Task: estimate the ML-r2SCAN result for tetragonal Zn2PtO4 (space group P4122, no. 91).
Answer: v_t 2.7 km s⁻¹

Task: estimate the ML-r2SCAN result for V4Cr23As3C7 (space group Pccm).
Answer: reflectance at the local minimum of the reflection spectrum 51 %

Task: estimate the ML-r2SCAN+rVV10 result for I4/mcm Fe2B(001) on P-3m1 CaMg2N2(0001).
Answer: potential step due to the interface dipole 2.8 eV

Q: What does ML-r2SCAN+U give for rhombohedral RbFe3V2O10 (space group R3, no. 146)?
A: The heat capacity per unit mass at constant volume and 298 K is 0.59 J/(g K).

Q: What does ML-r2SCAN give for orthorhombic Sr7PPd2 (space group Pnma, no. 62)?
A: The maximum Drude plasma frequency is 1.7 eV.

Task: estimate the ML-r2SCAN result for cubic Y5Zn3Co2SeS7 (space group I213, no. 199).
Answer: bulk modulus B 76 GPa

Task: estimate the ML-r2SCAN result for tetragonal MgZrCu (space group P4/nmm, no. 129).
Answer: D(E_F) 0.59 per eV per atom

Task: estimate the ML-r2SCAN shifted to the HSE06 gap with spin–orbit coupling result for tetragonal Li5Se2Br (space group I4/mcm, no. 140).
Answer: zero-frequency electronic birefringence Δn(0) 0.008